A fitted model's guesses for known or invented materials (not simulated directly).

ML-HSE06 + SOC predicts that the In₀.₁₂₅Al₀.₅₆₂₅Ga₀.₃₁₂₅As/magnesium selenide interface on a (001) CdS₀.₇₅Se₀.₂₅ substrate (remark: this method failed a lab check) has a hole barrier from the first layer into the second of 1.75 eV. ML-DFT-r2SCAN gives amorphous Si92Ag8 oxynitride with 29% N (remark: a learned potential made the glass) a formation energy of -2.20 eV/atom.